Estimates, from a fitted model

ML-estimated fundamental band gap [eV]
AsH4O6Sc: 5.53
monoclinic In8Te11.7S3.3 (C2/c): 1.17
CoVO: 0.57
La2K3CsS5: 3.26
Sb0.14Sn0.86Te2: 0.43
Cs2SAs2O9: 5.18
Ba0.7Sr0.3SnO3: 3.58
Zn2Ba2P2O: 1.31
Fe0.98Sc0.02F2: 5.75
Ti6Rb2O13: 3.28
BaNa2GeO4: 4.87
InRb3Sb4F18: 4.98
PbSb0.6Bi0.4O2Cl: 2.55
Cu3Cd1.2Ba0.8In3S8: 1.77
NaSbO2: 2.82
Ga3SbP1.8As0.2: 1.55
Li3B3H8O10: 6.90
MoTe0.03Se1.97: 1.44
CsP4IO14: 3.75
Ti2Sb2O7: 2.99
Ga1.94Fe0.06O3: 4.40
Hf0.8V0.2O2: 2.51
Ag3SeBr0.7I0.3: 0.91
Ce0.97La0.03OSbSe2: 0.60